# Values estimated by a neural network

cadmium hafnium oxide Cd2HfO4 (C2/m, No. 12) / ML-r2SCAN (remark: without LO-TO splitting) / top zone-centre optical mode 682 cm^-1
N1 S3 Sb3 (P63/m, No. 176) / ML-r²SCAN+rVV10 (remark: without LO-TO splitting) / top zone-centre optical mode 614 cm^-1